Estimated by a model fitted to DFT

niobium triselenide (10-1) [P2₁/m]/Ba₂ZnN₂(110) [I4/mmm]
functional: surrogate r2SCAN+rVV10
remark: this method failed a lab check: work of separation
work of separation: 0.66 J/m²

Fm-3m NaF(100) on P-3m1 ZrSe2(0001)
functional: surrogate r2SCAN+rVV10
work of separation: 0.23 J/m²